Estimates from a network trained on simulations for materials that may not exist (not calculations)

| crystal | space group | theory | c-axis electron effective mass [m0] |
|---|---|---|---|
| MgZn2BeO4 | I-42m, No. 121 | ML-r2SCAN meta-GGA | 0.34 |